amorphous Si67La33 oxide
functional: ML-r2SCAN
remark: a learned potential made the glass
formation energy: -3.2 eV atom⁻¹

HfAsSe glass (atomic ratio Hf:As:Se = 29:5:66)
functional: ML-r²SCAN with HSE06's shift
remark: a learned potential made the glass; this method failed a lab check
estimated Tauc gap energy E_T: 2.0 eV

Ag3Lu(BO3)2 (P21/c)
functional: ML-r2SCAN
CBM effective mass: 0.6 m_e

InMgTe (R-3m), V_Te[0], Te-rich conditions
functional: ML-r²SCAN+rVV10
formation energy E_f: 2.9 eV

rhombohedral Sr3P2O8 (0001)/cubic MgSe2 (110) heterointerface
functional: ML-r²SCAN+rVV10 with HSE06 band edges
VBO (Sr3P2O8 − MgSe2): -1.7 eV

Fm-3m NaF(100) on I-42d ZnSnP2(110)
functional: ML-r²SCAN+rVV10 with HSE06 band edges
VBO (NaF − ZnSnP2): -4.5 eV

cubic SrN2O6 (110) grown on cubic TiIr3 (110), lattice match 3
functional: ML-r²SCAN+rVV10
remark: this method failed a lab check
interfacial work of separation: 1.8 J/m2

MgZnO (18.75% Mg)–AlN heterointerface (substrate: ZnO(0001))
functional: ML-HSE06+SOC
remark: this method failed a lab check
VBO (Mg0.1875Zn0.8125O − AlN): 0.3 eV

Mg4Ti4Bi2N5 (P-62m)
functional: ML-r2SCAN
Drude plasma energy ħΩ_p: 3.6 eV

HoAl3Cl12 (Pm-3m)
functional: ML-r²SCAN+rVV10
effective hole mass: 7 m_e

Al–Y–Si–O glass (20.9 at.% Al, 16.2 at.% Y, 2.4 at.% Si and 60.5 at.% O)
functional: ML-r2SCAN
remark: a learned potential made the glass
formation energy: -3.4 eV atom⁻¹

Sr3Pd8Pt (R-3m)
functional: ML-HSE06
estimated electronic band gap: 0.0 eV

PbZr3O7 (P21/m), (001)-oriented surface, from the bulk band edges
functional: ML-HSE06
valence band maximum below the vacuum level: 6.0 eV

In0.5Al0.1875Ga0.3125As/AlAs0.6875Sb0.3125 on InP(001)
functional: ML-HSE06+SOC
remark: this method failed a lab check
CBO (AlAs0.6875Sb0.3125 − In0.5Al0.1875Ga0.3125As): 0.6 eV

non-crystalline CoGeB (atomic ratio Co:Ge:B = 65:6:29)
functional: ML-r2SCAN
remark: a learned potential made the glass
formation energy: 0.0 eV atom⁻¹

YSe4In4 (P63/mmc), neutral In vacancy, In-rich
functional: ML-r2SCAN
formation energy E_f: -0.1 eV

Ba3FeUSe6 (P6222), 300 K
functional: ML-r²SCAN+rVV10
monoisotopic lattice thermal conductivity: 1.1 W/m·K

Cmc21 Sr2Nb2O7(010) on Pnnm InS(010)
functional: ML-r²SCAN+rVV10 with HSE06 band edges
VBO (Sr2Nb2O7 − InS): -2.7 eV

Fe15AlB32 (Cm)
functional: ML-r2SCAN
formation energy from the elements: -0.1 eV atom⁻¹

Fe4CoGe2Ru (Cmcm)
functional: ML-r2SCAN
shear modulus: 68 GPa

Ti2Ta2O9 (Cmmm)
functional: ML-r2SCAN
high-frequency dielectric constant ε_∞ (r2SCAN): 5.8

TaCoSn (F-43m), temperature: 300
functional: ML-r2SCAN
isotropic average of the lattice thermal conductivity tensor at 300 K without isotopic disorder (phonon Boltzmann equation, r2SCAN meta-GGA): 24 W/m·K

YOF (P21/c), Hf_Y
functional: ML-r²SCAN with HSE06 band edges
remark: further charges may be stable
(+/0) CTL above the VBM: 5.7 eV

Tm3UPt12 (P4/mmm)
functional: ML-r2SCAN
remark: 4f levels left out
estimated electronic band gap: 0.0 eV

Mg3Ti12Mn9O4 (Fd-3m)
functional: ML-r2SCAN
electron-phonon resistivity at 300 K: 144 uOhm cm

Ca–Hf–O glass (40.8 at.% Ca, 6.1 at.% Hf and 53.1 at.% O)
functional: ML-r²SCAN+rVV10
remark: a learned potential made the glass
density (d): 3.8 g/cc

Mg3V2O8 (R-3m), Li_Mg
functional: ML-r²SCAN with HSE06 band edges
remark: further charges may be stable
(0/−) CTL above the VBM: 1.0 eV

CsNi2CoO6 (Cmcm), (110)-oriented surface
functional: ML-r²SCAN+U
valence band maximum below the vacuum level: 4.7 eV

Lu5GaS9 (P-1), Zr_Lu
functional: ML-r²SCAN with HSE06 band edges
remark: further charges may be stable
(0/−) CTL above the VBM: 2.8 eV

La–W–Hf–O glass (11.7 at.% La, 10.8 at.% W, 9.2 at.% Hf and 68.3 at.% O)
functional: ML-r²SCAN+rVV10
remark: a learned potential made the glass
modulus of elasticity: 69 GPa

mullite-type Bi2Al4O9 (100)/cubic antiperovskite Ca3PN (110) heterointerface
functional: ML-r²SCAN+rVV10 with HSE06 band edges
VBO (Bi2Al4O9 − Ca3PN): -2.9 eV

SrCuS2 (P4/mmm)
functional: ML-r2SCAN
shear modulus: 35 GPa